Crystal	Space group	Case	Method	Remark	Result
Mg2Ir2PdGa3	Cm	-	ML-DFT (r2SCAN)	-	plasma energy ħω_p 4.98 eV
WS₂(0001)/NbGaO₄(100) (I4₁/amd)	-	-	ML-r2SCAN+rVV10	this method failed a lab check	work of interfacial separation 0.32 J m-2
ordered Sc₀.₂₅Ga₀.₇₅N	Cm	iron dopant on a gallium site (Fe_Ga)	ML-hybrid DFT (HSE06)	further charges may be stable	(0/-) level relative to the valence band maximum 2.71 eV
(0 1 0)-oriented ordered Mg₀.₇₅Zn₀.₂₅S surface	Pmn2₁	-	ML-r2SCAN+rVV10	-	surface energy per unit area 0.67 J m-2